These calculated values have been blurred a little, so none is exact.

The table lists the approximate r²SCAN (VASP, relaxed) shift in the Schottky barrier for electrons for Si-site In at the junction of amorphous Ti$_{0.50}$Si$_{0.50}$ with Si (sample no. 9, layer 1, site no. 2, local environment: 5 Ti, 2 Si) as 0.01 eV.
What does approximate r²SCAN (VASP, relaxed) give for the shift in the Schottky barrier for electrons of Sn for Ge in plane 5 (site 8, with 1 Ge and 3 Si as neighbours) at a contact of amorphous Ti0.50(Si,Ge)0.50 on Si0.5Ge0.5, wide sample 2? -0.1 eV.
Approximate HSE06 with spin–orbit coupling shift in the Schottky barrier for electrons for the B dopant occupying Si site 1 in layer 3 of an amorphous Ti$_{0.50}$(Si,Ge)0.50 contact to Si$_{0.5}$Ge$_{0.5}$ (1 Ge and 3 Si nearest neighbors, sample 13): about 0.45 eV.
In this work, the shift in the Schottky barrier for electrons for the In dopant occupying Si site 2 in layer 3 of an amorphous Ti$_{0.50}$(Si,Ge)0.50 contact to Si$_{0.5}$Ge$_{0.5}$ (2 Ge and 2 Si nearest neighbors, sample 9) at the approximate r²SCAN (VASP, relaxed, spin orbit: False) level is 0.43 eV.
